{"compound": "P-4m2 CdZnTe2(100) [zincblende (110)] on F-43m GaAs(111)A, fit 3", "method": "ML-r2SCAN+rVV10 with HSE06 band edges", "conduction offset (film less substrate) [eV]": 0.00}
{"compound": "tetragonal SrMoO4(101)/monoclinic Y2Si2O7(110) heterojunction", "method": "ML-r2SCAN+rVV10 with HSE06 band edges", "conduction offset (film less substrate) [eV]": -1.85}
{"compound": "rhombohedral KPrS2(10-14)/columbite-type CaNb2O6(100) heterojunction", "method": "ML-r2SCAN+rVV10 with HSE06 band edges", "remark": "4f levels left out", "conduction offset (film less substrate) [eV]": -0.41}
{"compound": "hexagonal InGaO3(0001)/TiO2(100) [P4_2/mnm] heterojunction", "method": "ML-r2SCAN+rVV10 with HSE06 band edges", "conduction offset (film less substrate) [eV]": -0.62}
{"compound": "P63/mmc LaSeF(0001) on R-3m Sb2Te2Se(0001)", "method": "ML-r2SCAN+rVV10 with HSE06 band edges", "conduction offset (film less substrate) [eV]": 2.03}
{"compound": "orthorhombic LaScO3(100)/cubic perovskite RbCaF3(110) heterojunction", "method": "ML-r2SCAN+rVV10 with HSE06 band edges", "conduction offset (film less substrate) [eV]": 0.28}
{"compound": "cubic AlAs(110)/cubic CdSe(100) heterojunction", "method": "ML-r2SCAN+rVV10 with HSE06 band edges", "conduction offset (film less substrate) [eV]": 1.01}
{"compound": "orthorhombic RuSb2(010)/distorted antiperovskite Ca3AsN(110) heterojunction", "method": "ML-r2SCAN+rVV10 with HSE06 band edges", "conduction offset (film less substrate) [eV]": -1.38}
{"compound": "tetragonal CuBSe2(101)/antifluorite Na2Te(110) heterojunction", "method": "ML-r2SCAN+rVV10 with HSE06 band edges", "conduction offset (film less substrate) [eV]": 0.57}
{"compound": "Ibam Ba2ZnAs2(010) on F-43m GaSb(100)", "method": "ML-r2SCAN+rVV10 with HSE06 band edges", "conduction offset (film less substrate) [eV]": -0.20}
{"compound": "F-43m AlSb(110) on Pnma CaSc2O4(101)", "method": "ML-r2SCAN+rVV10 with HSE06 band edges", "conduction offset (film less substrate) [eV]": -0.57}
{"compound": "Fm-3m Rb2TeCl6(100) on P3121 Te(10-10)", "method": "ML-r2SCAN+rVV10 with HSE06 band edges", "conduction offset (film less substrate) [eV]": 1.19}
{"compound": "rhombohedral CaPdF6(10-11)/tetragonal TeO2(100) heterojunction", "method": "ML-r2SCAN+rVV10 with HSE06 band edges", "conduction offset (film less substrate) [eV]": -2.28}
{"compound": "trigonal MgBr2(0001)/cubic InP(110) heterojunction", "method": "ML-r2SCAN+rVV10 with HSE06 band edges", "conduction offset (film less substrate) [eV]": 1.61}
{"compound": "cubic Na2S(110)/tetragonal CuGaSe2(101) heterojunction", "method": "ML-r2SCAN+rVV10 with HSE06 band edges", "conduction offset (film less substrate) [eV]": 0.69}
{"compound": "Fm-3m BaTe(100) on P63/mmc MoSe2(0001)", "method": "ML-r2SCAN+rVV10 with HSE06 band edges", "conduction offset (film less substrate) [eV]": 1.22}
{"compound": "orthorhombic Na3AgO2(001)/tetragonal LaOBr(001) heterojunction", "method": "ML-r2SCAN+rVV10 with HSE06 band edges", "conduction offset (film less substrate) [eV]": 1.36}
{"compound": "P63mc ZnO(10-10) on Fm-3m MgO(100)", "method": "ML-r2SCAN+rVV10 with HSE06 band edges", "conduction offset (film less substrate) [eV]": -3.70}
{"compound": "orthorhombic Cu2ZnSiS4(010)/cubic GaN(110) heterojunction", "method": "ML-r2SCAN+rVV10 with HSE06 band edges", "conduction offset (film less substrate) [eV]": 0.63}
{"compound": "monoclinic AlGa3N4(010) [wurtzite (11-20)]/cubic MgSe(100) heterojunction", "method": "ML-r2SCAN+rVV10 with HSE06 band edges", "conduction offset (film less substrate) [eV]": 0.44}
{"compound": "tetragonal K2PtCl4(001)/orthorhombic Gd3NbO7(010) heterojunction", "method": "ML-r2SCAN+rVV10 with HSE06 band edges", "remark": "4f levels left out", "conduction offset (film less substrate) [eV]": -0.51}
{"compound": "F-43m InAs(110) on P4/nmm NaMgAs(001)", "method": "ML-r2SCAN+rVV10 with HSE06 band edges", "conduction offset (film less substrate) [eV]": -1.77}
{"compound": "cubic CaS(100)/rhombohedral RbLuS2(10-11) heterojunction, coincidence cell 2", "method": "ML-r2SCAN+rVV10 with HSE06 band edges", "conduction offset (film less substrate) [eV]": 0.56}
{"compound": "P4/nmm SnO(001) on Pnma CaZrO3(010)", "method": "ML-r2SCAN+rVV10 with HSE06 band edges", "conduction offset (film less substrate) [eV]": -2.93}